hexagonal Se3Ti7Si6 (space group P-62m) | ML-r2SCAN | estimated band gap: 0.00 eV
hexagonal Co3Fe9Nb2B12 (space group P6/mmm) | ML-r2SCAN | estimated band gap: 0.00 eV